Values estimated by a neural network for known or invented materials (not calculations):

TiAg$_{4}$Au$_{5}$ (P4/mmm, no. 123) by ML-r²SCAN -> energy of formation -0.14 eV/atom
amorphous Ge$_{31}$As$_{7}$P$_{62}$ (at.%) by ML-r²SCAN (remark: a learned potential made the glass) -> static dielectric constant 14.5
InZr$_{2}$Se$_{4}$ (Fd$\bar{3}$m, no. 227) by ML-r²SCAN+rVV10 -> energy of formation -1.24 eV/atom
ScTiCoNiAs2 (Cm), (62-1) surface by an ML model of the study of adsorption in HSE06 (starting from r²SCAN+rVV10's structures) -> adsorption energy of H by HSE06 -1.24 eV
1L GaS supported on Pd (111) by ML-r²SCAN+rVV10 with HSE06 band edges (remark: this method failed a lab check) -> electron barrier 1.16 eV
junction between PbTiO$_{3}$ and K$_{x}$Ag$_{1-x}$NbO$_{3}$ (x = 0.5) on a (001) SrZr$_{0.25}$Ti$_{0.75}$O$_{3}$ substrate by an ML model of a dielectric-dependent hybrid with spin–orbit coupling (remark: this method failed a lab check) -> electron barrier from the first layer into the second -0.41 eV
amorphous Sb48As6Se46 by ML-r²SCAN+rVV10 (remark: a learned potential made the glass) -> Young's modulus 22.1 GPa
PuIn$_{2}$Ru$_{2}$AuO$_{11}$ (P$\bar{1}$, no. 2), (10$\bar{1}$) surface plane, from the bulk band edges by ML-r²SCAN -> ionization energy 5.86 eV
KLiBeS$_{2}$ (I$\bar{4}$m2, no. 119), I$_\text{S}$ center by ML-r²SCAN+rVV10 with HSE06 band edges (remark: further charges may be stable) -> transition level above valence band (+1/0) 3.79 eV
LiTaVFeO$_{7}$ (Ama2, no. 40) by ML-HSE06 -> predicted band gap 3.56 eV
NiB on AlGaAs2(110) by ML-r²SCAN -> interface energy 0.96 J/m²
LaAlGaP$_{3}$ (Pc, no. 7) by ML-HSE06 -> predicted band gap 0.92 eV
Zn-doped Ru at 850 K by ML-r²SCAN -> free energy of segregation to grain boundaries -0.46 eV
CuTlSiSe$_{4}$ (I$\bar{4}$, no. 82), (112) surface plane by ML-r²SCAN+rVV10 -> surface energy 0.49 J/m2
tetragonal Mg$_{2}$CoH$_{5}$, (001) surface plane by ML-r²SCAN+rVV10 -> ionization energy 3.18 eV
Y$_{2}$SnAs (Cmcm, no. 63) by ML-HSE06 with spin-orbit coupling -> predicted band gap 0.00 eV